Estimates, from a fitted model

# ML-estimated enthalpy of formation [eV atom⁻¹]; ML-estimated polycrystalline bulk modulus [gigapascals]
BiFeEu₂Se₅ -1.21 51
MnNiTe2 -0.38 48.7
LuNi3 -0.41 144
Cl3Sn -1.13 14.2
Al₃Br₁₅Sc₂ -1.62 10.7
CdGe 0.07 56
MgO₄Se -1.67 62
Rb₂Li₂SeO₅ -1.81 36.4
monoclinic Hf₂CeO₆ (C2/m, #12) -3.76 169
Sc2TiGa -0.44 78
Zr₆OS -1.26 133
Ba5Cr6B4S20 -1.29 41.8
FHZn -1.28 36.5
rhombohedral NI₃ (R-3, #148) 0.35 8.6
RhCr -0.10 203
silver bifluoride -1.38 34.9